These calculated values have been blurred a little, so none is exact.

Using approximate r2SCAN+rVV10 with HSE06 band edges, we find that the electron barrier from the lower sheet into the upper for a BiOCl/GaS van der Waals heterostructure is -0.92 eV.
Method: approximate r2SCAN+rVV10 with HSE06 band edges; property: electron barrier from the lower sheet into the upper; structure: a PtTeSe/ZrSe₂ van der Waals heterostructure; value: 0.64 eV.
The approximate r2SCAN+rVV10 with HSE06 band edges value of the electron barrier from the lower sheet into the upper for an In2Se3-tet/MgPSe₃ van der Waals heterostructure is -0.5 eV.
Q: What is the approximate r2SCAN+rVV10 with HSE06 band edges electron barrier from the lower sheet into the upper for a CH/WSe₂ van der Waals heterostructure? A: 2.13 eV.
The predicted electron barrier from the lower sheet into the upper for In2Se3-tet on TeO2, using approximate r2SCAN+rVV10 with HSE06 band edges, is about -0.96 eV.
Result for a SiH/antimonene van der Waals heterostructure, approximate r2SCAN+rVV10 with HSE06 band edges level, electron barrier from the lower sheet into the upper: 0.97 eV.
Density functional theory with approximate r2SCAN+rVV10 with HSE06 band edges puts the electron barrier from the lower sheet into the upper for SrFI on BiBrTe at 2.52 eV.
Note that the approximate r2SCAN+rVV10 with HSE06 band edges electron barrier from the lower sheet into the upper for a PbI₂/PtTeS van der Waals heterostructure is 0.96 eV.
With approximate r2SCAN+rVV10 with HSE06 band edges, the electron barrier from the lower sheet into the upper for a TeO₂/HfNBr van der Waals heterostructure is 0.8 eV.
Approximate r2SCAN+rVV10 with HSE06 band edges predicts the electron barrier from the lower sheet into the upper for a SnS₂/BiTeI van der Waals heterostructure to be about 0.77 eV.
For the electron barrier from the lower sheet into the upper of a SrFI/PtTe₂ van der Waals heterostructure, approximate r2SCAN+rVV10 with HSE06 band edges yields 1.95 eV.
The value we adopt for the approximate r2SCAN+rVV10 with HSE06 band edges electron barrier from the lower sheet into the upper of an InSe/MoSi₂N₄ van der Waals heterostructure is -0.6 eV.
Note that the approximate r2SCAN+rVV10 with HSE06 band edges electron barrier from the lower sheet into the upper for a W₀.₅Mo₀.₅Te₂/HfSeS van der Waals heterostructure is about 0.95 eV.
Based on approximate r2SCAN+rVV10 with HSE06 band edges, the electron barrier from the lower sheet into the upper for a W₀.₅Mo₀.₅S₂/PtS₂ van der Waals heterostructure is estimated at about 0.49 eV.
